Within ML-DFT-r2SCAN, Sc₃Ir₄Al intermetallic (space group P4/mmm, #123) is found to have an interband ε2 (3 eV) of 8.6.
Y3Pd12Bi (space group P4/mmm) was studied in ML-DFT-r2SCAN, where its interband ε2 (3 eV) equals 17.2.
Nb3Fe2Pt (space group P4/mmm) was studied in ML-DFT-r2SCAN, where its interband ε2 (3 eV) equals 19.9.
the tantalum niobium indium carbide TaNbInC (space group P-6m2, #187) was studied in ML-DFT-r2SCAN, where its interband ε2 (3 eV) equals 19.0.
Within ML-DFT-r2SCAN, Ag₂CuTeSeS₃ (space group C2/c, #15) is found to have an interband ε2 (3 eV) of 9.9.
Within ML-DFT-r2SCAN, the zinc magnesium platinum phosphide ZnMgPt₂P₂ (space group P6₃/mmc, #194) is found to have an interband ε2 (3 eV) of 8.2.
Y6As3PS2 (space group C2/m) was studied in ML-DFT-r2SCAN, where its interband ε2 (3 eV) equals 7.29.
Within ML-DFT-r2SCAN, ordered Ga₀.₆Al₀.₄ (space group P-62m, #189) is found to have an interband ε2 (3 eV) of 4.13.
Y3ZnGe3 (space group C2/m) was studied in ML-DFT-r2SCAN, where its interband ε2 (3 eV) equals 16.0.
VCo₆Ga₅ intermetallic (space group Cmmm, #65) was studied in ML-DFT-r2SCAN, where its interband ε2 (3 eV) equals 17.1.
Mg₃Zn₂Ag₄Ru₃ intermetallic (space group P4/mmm, #123) was studied in ML-DFT-r2SCAN, where its interband ε2 (3 eV) equals 11.0.
Within ML-DFT-r2SCAN, the bismuth silicide Bi₂Si (space group Cm, #8) is found to have an interband ε2 (3 eV) of 16.6.
BaPdAg₂ intermetallic (space group Cmcm, #63) was studied in ML-DFT-r2SCAN, where its interband ε2 (3 eV) equals 8.4.
BaPd₂InAg intermetallic (space group P4/nmm, #129) was studied in ML-DFT-r2SCAN, where its interband ε2 (3 eV) equals 8.1.
NiSnGe₃Au₅ (space group P-4m2, #115) was studied in ML-DFT-r2SCAN, where its interband ε2 (3 eV) equals 11.6.
the manganese nickel ruthenium silicide MnNiRuSi (space group F-43m, #216) was studied in ML-DFT-r2SCAN, where its interband ε2 (3 eV) equals 15.0.
the cesium barium cobalt antimonide Cs₆Ba₂Co₆Sb₁₃ (space group P-6m2, #187) was studied in ML-DFT-r2SCAN, where its interband ε2 (3 eV) equals 9.0.
Pt₂Mo₁₄SnCu₁₃Ta (space group Pmmm, #47) was studied in ML-DFT-r2SCAN, where its interband ε2 (3 eV) equals 20.6.
Within ML-DFT-r2SCAN, YTi2GaN (space group P4/mmm) is found to have an interband ε2 (3 eV) of 13.9.
the palladium gallium carbide Pd₆Ga₂C (space group Fmm2, #42) was studied in ML-DFT-r2SCAN, where its interband ε2 (3 eV) equals 11.1.
Within ML-DFT-r2SCAN, SrMg2Rh (space group Cmcm) is found to have an interband ε2 (3 eV) of 7.9.
Ag₆In₁₄Al₂La₇Ba₃ (space group P-6m2, #187) was studied in ML-DFT-r2SCAN, where its interband ε2 (3 eV) equals 12.2.
Within ML-DFT-r2SCAN, Pt2NiPd (space group Cmmm) is found to have an interband ε2 (3 eV) of 11.3.
La₂₄Y₈ZnSn₇ intermetallic (space group P1, #1) was studied in ML-r2SCAN+rVV10, where its interband ε2 (3 eV) equals 10.6.
Bi₃Zn₁₃ intermetallic (space group C2/m, #12) was studied in ML-DFT-r2SCAN, where its interband ε2 (3 eV) equals 16.7.
ScVPt intermetallic (space group P4/nmm, #129) was studied in ML-DFT-r2SCAN, where its interband ε2 (3 eV) equals 13.5.
Within ML-DFT-r2SCAN, TaTi₇In₅₆ intermetallic (space group P3m1, #156) is found to have an interband ε2 (3 eV) of 16.0.
ScAgSi2 (space group Cmcm) was studied in ML-DFT-r2SCAN, where its interband ε2 (3 eV) equals 15.2.
Within ML-DFT-r2SCAN, the zinc lanthanum hafnium arsenide Zn₂LaHfAs₄ (space group P2/m, #10) is found to have an interband ε2 (3 eV) of 10.0.
Within ML-r2SCAN+rVV10, NaCdIn₃Bi₄ intermetallic (space group C2/c, #15) is found to have an interband ε2 (3 eV) of 16.9.
Within ML-DFT-r2SCAN, Cs₂Zr₁₂Ni₄Ge₇Pt₃ (space group Cmmm, #65) is found to have an interband ε2 (3 eV) of 12.5.
SrSnBi2 (space group I-42d) was studied in ML-r2SCAN+rVV10, where its interband ε2 (3 eV) equals 14.1.